At the ML-PBEsol level, tetragonal TiVGaC in P4/mmm shows an incompressibility of 180 GPa.

At the ML-r2SCAN with HSE06 band edges level, As_{S} in orthorhombic Sr₂ScGaS₅ in Cmc2₁ (at the allowed chemical potentials that minimize its formation energy) (remark: further charges may be stable) shows a ΔH_f (E_F = E_VBM + E_g/2) of 1.31 eV.

At the ML-r2SCAN+rVV10 level, Tl(0001) on HfO2(210) (polar orthorhombic hafnia structure) (remark: this method failed a lab check) shows an ideal work of separation (W_sep) of 0.67 J/m^2.

According to ML-r2SCAN+U, triclinic BaLi₂IrSb₆(Sb₂) in P1̄ has an estimated VBM–CBM gap of 0.00 eV.

According to ML-HSEsol, tetragonal Ag₁₆AcIn₈Al₇Se₃₂ in I4̄ has an estimated VBM–CBM gap of 1.53 eV.

According to ML-r2SCAN with HSE06 band edges, a film of Zr₂Ni on ZnO(0001) (remark: this method failed a lab check) has a Schottky barrier height for electrons of -0.32 eV.

At the ML-r2SCAN with HSE06 band edges level, Zn_{In} in orthorhombic indium vanadate (at the allowed chemical potentials that minimize its formation energy) (remark: further charges may be stable) shows a ΔH_f (E_F = E_VBM + E_g/2) of 0.83 eV.

At the ML-r2SCAN+rVV10 level, monoclinic Ni₄CuGeSi₂ in Pm shows a shear modulus of 77 GPa.

According to ML-r2SCAN with HSE06 band edges, a film of PdSi on BAs(001) (remark: this method failed a lab check) has a Schottky barrier height for electrons of 1.38 eV.

At the ML-r2SCAN level, a (0 1 0) slab of orthorhombic Pd₈AgSi₂ in Immm shows a γ_surf of 1.46 J/m^2.

At the ML-r2SCAN+rVV10 level, amorphous Ge50Si35Ti11Ba4 oxide (remark: a learned potential made the glass) shows a Young's modulus E of 51.3 GPa.

According to an ML model of a dielectric-dependent hybrid with spin–orbit coupling, BaTiO3/CaZr0.5Ti0.5O3 on PbTi0.5Ge0.5O3(001) (remark: this method failed a lab check) has a conduction band offset (second layer relative to the first layer) of 1.02 eV.

According to ML-HSE06 with spin–orbit coupling, the junction between InₓGa₁₋ₓAs (x = 0.0625) and In₀.₄₃₇₅Al₀.₁₂₅Ga₀.₄₃₇₅P, (110) orientation, at the in-plane lattice constant of Ge (remark: this method failed a lab check) has a conduction band offset (second layer relative to the first layer) of 0.35 eV.

At the ML-r2SCAN+rVV10 level, amorphous In₂O₃-ZnO-SiO₂ (molar ratio 43.9:34.5:21.6) (remark: a learned potential made the glass) shows a volumetric mass density of 5.97 g/cm³.

At the ML-r2SCAN on a learned potential's paths level, C migration by the vacancy mechanism in C5Ga3 in I4/mcm (path: the easiest) shows an activation energy for migration of 1.49 eV.

According to ML-r2SCAN, cubic Tl₃PtF in Pm3̄m has an estimated VBM–CBM gap of 0.00 eV.

According to ML-r2SCAN+rVV10, the Cu(111)/Si-terminated 312 MAX-type Ti₃SiC₂(0001) interface (remark: this method failed a lab check) has an ideal work of separation (W_sep) of 3.40 J/m^2.

At the ML-r2SCAN level, the (11-24) surface of VMo3N6 in P6322 shows a WF of 4.86 eV.

At the ML-r2SCAN level, amorphous As46Co31P18Ba5 oxide (remark: a learned potential made the glass) shows a static relative permittivity ε_r of 8.7.

At the ML-r2SCAN level, a dilute Sr impurity in cubic Cr (chromium) in Im3̄m shows an enthalpy of dissolution of the solute from its elemental form of 5.48 eV.

According to ML-r2SCAN, monoclinic KLiBe₂TlF₇ in P2₁/m (T/K = 300) has a lattice thermal conductivity κ_pure of isotopically pure material of 0.74 W/(m·K).

At the ML-r2SCAN level, orthorhombic Ag₅NbO₄F₂ in Pnn2 (remark: without LO-TO splitting) shows a highest optical phonon frequency at Γ of 782 cm^-1.

According to ML-r2SCAN+rVV10 with HSE06 band edges, the CuAu(101)/antifluorite-type Li₂O(110) interface has a Schottky barrier height for electrons of 3.96 eV.

According to ML-RPBE, a (0 1 0) slab of orthorhombic Mn₃CoGe₂ in Ibam has an OH adsorption energy using the revised PBE functional of Hammer, Hansen and Nørskov of -0.12 eV.